# ML estimates for possibly hypothetical materials (not simulated directly)

We ran ML-r²SCAN on amorphous SiO2/HfO2 with a mixed-oxide dipole layer (75% Pr, 25% P) (remark: a learned potential made the glass; this method failed a lab check; the HfO2 is largely crystalline) and found that its threshold shift is -0.52 V. When amorphous SiO2/HfO2 with a mixed-oxide dipole layer (50% Cs, 50% Nd) is calculated with ML-r²SCAN (remark: a learned potential made the glass; this method failed a lab check; the HfO2 is largely crystalline), the threshold shift is -1.27 V.